Learned estimates of DFT results for known or invented materials

Calculations on the (100) surface of MgTi5O11 in Pnma (from the bulk band edges) with ML-HSE yield an ionization potential (IP) of 8.12 eV.